Surrogate-model predictions for possibly hypothetical materials (not first-principles results).

Li1 Se2 Tm1 in R-3m | ML-DD-r²SCANH (remark: 4f levels left out) | DD-r²SCANH direct–fundamental gap difference E_g,dir − E_g: 1.200 eV
Rb1 Sc1 Se2 in P63/mmc | ML-r²SCAN + spin-orbit coupling | conduction-electron spin splitting: 0.0 meV
B2 Ru3 Sm1 in P6/mmm | ML-r²SCAN | first (lowest) plasmon energy: 13.1 eV
Al2 Ca2 Ge1 O7 in P21 | ML-r²SCAN | piezoelectric voltage constant g_33 maximized over crystal orientation: 37 mV m/N
Sr2TiMn2O7 in I4/mmm | ML-r²SCAN+U | interband ε_2 at 2 eV: 1.60
ScNaO2 in R-3m | ML-r²SCAN | θ_Debye: 694 K
C2 Hf1 Ta3 in Pm | ML-r²SCAN | crystal density: 14.4 g/cm^3
CoSiO3 in Pbca, at 300 K | ML-r²SCAN+U+rVV10 | median speed of heat-carrying phonons: 3.33 km s⁻¹
Rh4 Sn7 Y3 in C2/m | ML-r²SCAN | cell volume per atom: 21.6 Å³/atom
Cu14 In7 Ir4 Sn6 Sr15 in P-6m2 | ML-r²SCAN | ε_1 at 633 nm: -4.0
Ca3 Cu4 Sr1 in P4/mmm | ML-r²SCAN | density of states at the Fermi level: 0.73 per eV per atom
O2 Pd1 S4 V2 in C2/m | ML-r²SCAN+rVV10 | ratio of absorption cross-section to particle volume for a small sphere suspended in water at wavelengths of 700 to 1350 nm: 5.04 μm²/μm³
MnCoAs in P-62m | ML-r²SCAN | largest sphere-integrated spin magnetisation: 3.75 μ_B
Ag1 Ca1 La4 in P41212 | ML-r²SCAN | interband ε_2 at 1.25 eV: 37.5
Cu18 La2 Mg1 P14 Pd3 in R3m | ML-r²SCAN | interband ε_2 at 0.5 eV: 57
F4 H1 Mn2 O3 P2 in Pna21 | ML-r²SCAN+U | energy of the next same-spin conduction band above the lowest conduction band: 0.11 eV
As4 Cu2 Ga5 In1 S4 in P-4m2 | ML-r²SCAN | Young's modulus E: 99 GPa
Ru2Mo5 in C2/m | ML-r²SCAN | minimum unscreened ħω_p over polarizations: 5.17 eV
Au1 Ca1 Ga3 in Cmcm | ML-r²SCAN | cohesive energy of the solid: 3.38 eV atom⁻¹
B4 Cu1 In1 Ti1 in Imma | ML-r²SCAN | stiffness coefficient c66: 135.3 GPa
F2 O1 Sr2 Ti2 Y2 in I4/mmm | ML-r²SCAN | largest gap in the vibrational density of states (VDOS): 50 cm^-1
Ba1 Cu3 N5 Sb1 in P4/nmm | ML-r²SCAN | cell volume per atom: 14.0 Å³/atom
BeV5MoIr in I4/mmm | ML-r²SCAN | E_coh with spin-orbit coupling: 5.14 eV atom⁻¹
S1 Te1 Zn2 in P-1, S self-interstitial | ML-HSE06 (remark: further charges may be stable) | (0/1+) thermodynamic transition level below the conduction band edge: 1.99 eV
Cu2 Hf2 In1 Pt2 Zr1 in P-4m2 | ML-r²SCAN | plasmonic figure of merit −ε′/ε″ at 633 nm: 0.08
Ba1 Na1 Pu1 Te3 in Cmcm | ML-r²SCAN+rVV10 | splitting between the top valence band and the next same-spin band: 0.043 eV
Ge6 S13 Se3 Sr4 Tl6 in Pm | ML-r²SCAN | electron polaron effective mass: 0.80 m0
Na4Tl4Ni2SeSO12 in P1 | ML-r²SCAN+U | density-of-states mass m_d* for holes: 3.72 m0
Ge1 Na16 Sb8 Si1 in Fd-3m | ML-r²SCAN and r²SCAN+rVV10 | optical index n: 2.82
As1 Rh2 Y1 in P6222 | ML-r²SCAN | electronic density of states at the Fermi level N(E_F): 0.361 per eV per atom
Ba2 F6 Sn1 in I4/mmm | ML-r²SCAN+U and HSE06 | birefringence: 0.017
Bi4 Ga1 O6 Te1 in C2 | ML-r²SCAN | cell volume per atom: 18.6 Å³/atom